Estimated by a model fitted to DFT

surrogate hybrid DFT (HSE06) predicts that the Fᵢ–Nᵢ complex in m-HfO₂ has a pair binding energy (positive = bound) for Fᵢ⁻ + Nᵢ²⁺ → (Fᵢ–Nᵢ)⁺ of 1.26 eV.